These calculated values have been blurred a little, so none is exact

approximate HSE06 run on baddeleyite-type HfO2, La-H pair (La_Hf–H_i) finished: transition level above valence band (+1/0) = 0.61 eV
approximate HSE06 run on monoclinic ZrO2, F-vacancy pair (F_O–V_O) finished: transition level above valence band (+3/+2) = 3.58 eV
approximate HSE06 run on 4H-SiC (P63mc), Mg on Si's site next to Ti on Si's site finished: transition level above valence band (-1/-2) = 0.83 eV
approximate HSE06 run on α-Al2O3, Hf-Y pair (Hf_Al–Y_Al) finished: transition level above valence band (0/-1) = 7.31 eV